Estimates, from a fitted model

# ML-estimated bandgap [electronvolts]; ML-estimated Debye temperature [K]
Na2TlGaSe4: 2.0 170
lithium cadmium arsenide LiCdAs: 0.60 300
potassium tin tantalum sulfide KSnTaS5: 1.7 200
Lu2Mg0.7Cd0.3S4: 2.9 260
KSr0.1Ca1.9Nb3O10: 3.5 460
orthorhombic strontium gadolinium silver selenide Sr2GdAgSe5 (space group No. 36): 1.6 210
barium lead aluminum fluoride BaPbAlF7: 6.2 280
CsCu(PSe4)2: 1.6 150
RbCPTe: 2.2 140
CuH7WN8O2: 2.7 290
BaNdScCuO5: 2.1 420
Tb2NiBrO5: 2.7 330
lithium indium gallium sulfide LiIn0.9Ga0.1S2: 3.5 290
SbBiSSeO: 0.9 200
Hg3PSe4Br: 2.3 140
ZnAg2SiCS6: 2.9 220